amorphous Si56Ta30Ti14 oxide was studied in ML-r2SCAN (remark: a learned potential made the glass), where its estimated gap with tail states equals 3.62 eV.